{"compound": "SmRh (110) contact on cubic ZnS (110)", "method": "ML-r²SCAN+rVV10 with HSE06 band edges", "remark": "this method failed a lab check; 4f levels left out", "n-type Schottky barrier [eV]": 1.07}